# Estimates from a network trained on simulations for real and hypothetical materials (not simulated directly)

Within ML-DD-RSH-CAM, a vacant F site in orthorhombic Sr$_{2}$AuF$_{6}$ (Cmce) (remark: further charges may be stable) is found to have a transition level above valence band (0/-1) of 5.67 eV.
CrP2 on AlN(0001) was studied in ML-r2SCAN with HSE06 band edges (remark: this method failed a lab check), where its electron barrier equals 2.18 eV.
the cubic V$_{12}$Cr$_{6}$Fe$_{3}$CoIr$_{2}$(211) surface (Pm$\bar{3}$) was studied in ML-DFT-r2SCAN, where its surface energy equals 2.89 J/m².
orthorhombic Al$_{2}$VFe$_{2}$Ni$_{8}$ (Fmm2) was studied in ML-DFT-r2SCAN, where its plasma frequency equals 2.98 eV.
Within an ML model of a learned potential, amorphous Si55Y39Al6 oxynitride with 30% N is found to have a density of 3.80 g/cm³.
orthorhombic La$_{2}$AgSn$_{3}$ (Fmmm) was studied in ML-DFT-r2SCAN, where its formation energy equals -0.69 eV per atom.
As and S on each other's sites in TlAsS2O8 (R-3) (charge: 0) was studied in ML-DFT-r2SCAN, where its energy to exchange two nearby atoms equals 1.81 eV.
CsTlSr2F6 (Amm2) was studied in ML-DFT-r2SCAN, where its electron effective mass equals 0.88 electron masses.
amorphous B82Si18 oxynitride with 30% N was studied in ML-r2SCAN+rVV10 (remark: a learned potential made the glass), where its density equals 2.05 g/cm³.
Within ML-DFT-r2SCAN, La2Sb3Si3 (Pmmm) is found to have a plasma frequency of 5.88 eV.
Within ML-DFT-HSE06, Mg on Ga's site in GaTeI5Br6 (P21) (remark: further charges may be stable) is found to have a transition level above valence band (0/-1) of 0.65 eV.
the cubic ScBi$_{2}$(311) surface (Fd$\bar{3}$m) was studied in ML-r2SCAN+rVV10, where its work function equals 4.09 eV.
Within ML-r2SCANh, Mg3B2N4 (Ibam) is found to have a static dielectric constant of 7.9.
the orthorhombic TiW$_{2}$Al$_{6}$(100) surface (C222) was studied in ML-DFT-r2SCAN, where its surface energy equals 1.96 J/m².
tetragonal MgSnSb$_{2}$ (I4/m) was studied in ML-r2SCAN and r2SCAN+rVV10, where its static dielectric constant equals 11.9.
Within ML-DFT-r2SCAN, Cu2RbBr8 (Fm-3c) is found to have a shear modulus of 5.7 GPa.